Surrogate-model predictions:

[ML-HSE06+SOC] AlxGa1−xSb (x = 0.5)/InAs1−xPx (x = 0.6875), pseudomorphic on GaSb(001) (remark: this method failed a lab check): ΔEc (InAs0.3125P0.6875 relative to Al0.5Ga0.5Sb) = -0.99 eV
[ML-HSE06+SOC] ZnS1−xTex (x = 0.3125)/Zn0.75Cd0.25Se0.9375Te0.0625, pseudomorphic on ZnSe(110) (remark: this method failed a lab check): ΔEc (Zn0.75Cd0.25Se0.9375Te0.0625 relative to ZnS0.6875Te0.3125) = -0.20 eV
[ML-HSE06+SOC] ZnS1−xTex (x = 0.875)/InAs, pseudomorphic on ZnTe(001) (remark: this method failed a lab check): ΔEc (InAs relative to ZnS0.125Te0.875) = -1.39 eV
[ML-HSE06+SOC] InP/Ge0.9375Sn0.0625 on Zn0.52Cd0.48Se(001) (remark: this method failed a lab check): ΔEc (Ge0.9375Sn0.0625 relative to InP) = -0.19 eV
[ML-HSE06+SOC] AlxGa1−xN (x = 0.625)/InxAl1−xN (x = 0.1875), pseudomorphic on Al0.6875Ga0.3125N(0001) (remark: this method failed a lab check): ΔEc (In0.1875Al0.8125N relative to Al0.625Ga0.375N) = -0.55 eV
[ML-HSE06+SOC] CdS/In0.375Ga0.625As0.375P0.625, pseudomorphic on In0.5Al0.5As(001) (remark: this method failed a lab check): ΔEc (In0.375Ga0.625As0.375P0.625 relative to CdS) = 0.29 eV
[ML-HSE06+SOC] Si1−xGex (x = 0.21875)/Ge, pseudomorphic on Si0.5Ge0.5(001) (remark: this method failed a lab check): ΔEc (Ge relative to Si0.78125Ge0.21875) = 0.51 eV
[ML-HSE06+SOC] Si1−xGex (x = 0.90625)/Si1−xGex (x = 0.5), pseudomorphic on Zn0.875Cd0.125Se(001) (remark: this method failed a lab check): ΔEc (Si0.5Ge0.5 relative to Si0.09375Ge0.90625) = -0.23 eV
[ML-HSE06+SOC] InxGa1−xAs (x = 0.625)/AlSb, pseudomorphic on In0.9375Ga0.0625As(001) (remark: this method failed a lab check): ΔEc (AlSb relative to In0.625Ga0.375As) = 1.27 eV
[ML-HSE06+SOC] ZnxCd1−xSe (x = 0.375)/InxAl1−xAs (x = 0.25), pseudomorphic on Ge(110) (remark: this method failed a lab check): ΔEc (In0.25Al0.75As relative to Zn0.375Cd0.625Se) = 0.58 eV
[ML-HSE06+SOC] Cd0.9375Mg0.0625S/AlAs0.6875P0.3125 on GaAs(001) (remark: this method failed a lab check): ΔEc (AlAs0.6875P0.3125 relative to Cd0.9375Mg0.0625S) = 0.69 eV
[ML-HSE06+SOC] GaAs1−xSbx (x = 0.5625)/Zn0.5625Cd0.25Mg0.1875Se, pseudomorphic on InP(001) (remark: this method failed a lab check): ΔEc (Zn0.5625Cd0.25Mg0.1875Se relative to GaAs0.4375Sb0.5625) = -0.06 eV
[ML-HSE06+SOC] GaP1−xSbx (x = 0.8125)/AlxGa1−xSb (x = 0.75), pseudomorphic on GaSb(110) (remark: this method failed a lab check): ΔEc (Al0.75Ga0.25Sb relative to GaP0.1875Sb0.8125) = 0.70 eV
[ML-HSE06+SOC] GaAs0.6875P0.3125/In0.125Al0.8125Ga0.0625As0.8125P0.1875 on InP(001) (remark: this method failed a lab check): ΔEc (In0.125Al0.8125Ga0.0625As0.8125P0.1875 relative to GaAs0.6875P0.3125) = 0.26 eV
[ML-HSE06+SOC] Si/Si1−xGex (x = 0.53125), pseudomorphic on Si0.5Ge0.5(001) (remark: this method failed a lab check): ΔEc (Si0.46875Ge0.53125 relative to Si) = 0.47 eV
[ML-HSE06+SOC] InxGa1−xAs (x = 0.4375)/In0.1875Ga0.8125As0.75Sb0.25, pseudomorphic on In0.3125Ga0.6875As0.5P0.5(001) (remark: this method failed a lab check): ΔEc (In0.1875Ga0.8125As0.75Sb0.25 relative to In0.4375Ga0.5625As) = 0.21 eV